Output of a DFT surrogate for real and hypothetical materials (not first-principles results)

Crystal, Space group, Functional, Resistivity at 300 K [μΩ cm]
Y2ThScTi2Si6, Cmcm, ML-DFT-r2SCAN, 55
HfSc3P2Pd8Pt4, Pmmm, ML-DFT-r2SCAN, 31.5
Ga3Ni, P-4m2, ML-PBEsol + spin-orbit coupling, 18.4
YThN2, R-3m, ML-DFT-PBEsol, 15.4
HoIr4B, P6/mmm, ML-DFT-r2SCAN, 60
ScHf2Co2, P4/mbm, ML-DFT-r2SCAN, 91
Cs2NiAg2, Immm, ML-DFT-r2SCAN, 42.8
ZnSi2C2, R3m, ML-DFT-PBEsol, 17.4
La5Ni2As, R-3m, ML-DFT-r2SCAN, 163
CaTaB4, P6/mmm, ML-DFT-r2SCAN, 13.6
Ti2Nb15Fe3Ni3, Pmm2, ML-DFT-PBEsol, 100
Zn4N, Pm-3m, ML-DFT-PBEsol, 19.9
Ta6Te5O5, C2/m, ML-DFT-r2SCAN, 124
NbPdCu4, F-43m, ML-DFT-r2SCAN, 35.1
ZrMo2C2, P-42m, ML-DFT-PBEsol, 26.0
CaRu4Ge6, I-42m, ML-DFT-r2SCAN, 157
Co3CuIr3Ru, P-3, ML-DFT-r2SCAN, 28.2
Rb4Na3Ni2, P6_3/mmc, ML-DFT-r2SCAN, 29.4
SrMg3, Fm-3m, ML-DFT-r2SCAN, 15.3
Nb2Pd9S10, P2_1/m, ML-DFT-r2SCAN, 156
Sm2Ti4Ga3, Cmce, ML-DFT-r2SCAN, 188
In4ZrAs5, Immm, ML-DFT-r2SCAN, 47
Ba3V10In3Cu18As15, P-62m, ML-DFT-PBEsol, 118
BaAgO2, P4/mmm, ML-DFT-PBEsol, 17.4
ZrPd3, P6_3/mmc, ML-DFT-r2SCAN, 15.4
La6RhZn5, Immm, ML-PBEsol + spin-orbit coupling, 99
MnNiS2, P4mm, ML-DFT-r2SCAN, 46.4
TlAg14As2, C2/m, ML-DFT-r2SCAN, 16.7
BaCo, Cmcm, ML-DFT-r2SCAN, 67
LaZn2Pd, Cmcm, ML-DFT-r2SCAN, 47
ε-Fe2N-type ditungsten carbide, -, ML-PBEsol + spin-orbit coupling, 50
Ga2BiSb, I-42d, ML-DFT-PBEsol, 35.1